Values estimated by a neural network for materials that may not exist

LaCu2 (space group P6/mmm) was studied in ML-r2SCAN meta-GGA, where its intraband plasma frequency equals 5.07 eV.
the Ti-Nb-Ru compound Ti$_2$Nb$_5$Ru (space group Pbam) was studied in ML-r2SCAN meta-GGA, where its intraband plasma frequency equals 4.92 eV.
monoclinic Li2USe3 (space group C2/m, no. 12) was studied in ML-r2SCAN meta-GGA, where its intraband plasma frequency equals 0.37 eV.
Within ML-r2SCAN meta-GGA, the Cu-Pd-Ca compound Cu$_4$Pd$_3$Ca$_2$ (space group P$\bar{3}$m1) is found to have an intraband plasma frequency of 4.59 eV.
Within ML-r2SCAN meta-GGA, MgTi28In23Ga28 (space group Immm) is found to have an intraband plasma frequency of 1.82 eV.
Within ML-r2SCAN meta-GGA, the Cr-Ni-Ir compound CrNiIr$_2$ (space group R$\bar{3}$m) is found to have an intraband plasma frequency of 5.10 eV.
ZrIrTeAl (space group P4/mmm) was studied in ML-r2SCAN meta-GGA, where its intraband plasma frequency equals 4.38 eV.
Ca3Sc8Ag (space group R3m) was studied in ML-r2SCAN meta-GGA, where its intraband plasma frequency equals 1.50 eV.
Within ML-r2SCAN meta-GGA, the Y-Hf-V compound YHfV (space group P2$_1$/c) is found to have an intraband plasma frequency of 1.64 eV.
the calcium ruthenium silicide CaRuSi$_3$ (space group I4mm) was studied in ML-r2SCAN meta-GGA, where its intraband plasma frequency equals 4.56 eV.
the Y-Pd-Ga compound Y$_4$Pd$_3$Ga (space group Pmm2) was studied in ML-r2SCAN meta-GGA, where its intraband plasma frequency equals 3.28 eV.
MgZnNi5Pd5Ru12 (space group C2/m) was studied in ML-r2SCAN meta-GGA, where its intraband plasma frequency equals 3.33 eV.
LaAgTi5 (space group P4/mmm) was studied in ML-r2SCAN meta-GGA, where its intraband plasma frequency equals 2.39 eV.
GeHfN$_2$Y$_2$ (space group P6$_3$/mmc) was studied in ML-r2SCAN meta-GGA, where its Drude plasma frequency calculated with r2SCAN equals 4.24 eV.
Within ML-r2SCAN meta-GGA, ordered In$_{0.2}$Al$_{0.8}$ (space group I4/mmm) is found to have an intraband plasma frequency of 9.41 eV.
the Ca-Ag compound Ca$_3$Ag (space group Cmcm) was studied in ML-r2SCAN meta-GGA, where its intraband plasma frequency equals 3.69 eV.